Surrogate-model predictions for materials that may not exist:

CdSeTe (Te fraction 0.625)–InSb heterointerface grown on InSb(110)
functional: ML-HSE06 + SOC
remark: this method failed a lab check
electron barrier from the first layer into the second: -0.05 eV

In0.75Ga0.25As/Hg0.1875Cd0.8125S0.875Se0.125 on InP(001)
functional: ML-HSE06 + SOC
remark: this method failed a lab check
electron barrier from the first layer into the second: 0.02 eV

In₀.₆₈₇₅Al₀.₁₂₅Ga₀.₁₈₇₅As–In₀.₁₂₅Al₀.₃₁₂₅Ga₀.₅₆₂₅As₀.₅₆₂₅Sb₀.₄₃₇₅ heterointerface grown on In₀.₂₅Ga₀.₇₅As(110)
functional: ML-HSE06 + SOC
remark: this method failed a lab check
electron barrier from the first layer into the second: 0.57 eV

SiGe (Ge fraction 0.40625)–SiGe (Ge fraction 0.96875) heterointerface grown on Si₀.₇₅Ge₀.₂₅(001)
functional: ML-HSE06 + SOC
remark: this method failed a lab check
electron barrier from the first layer into the second: 0.23 eV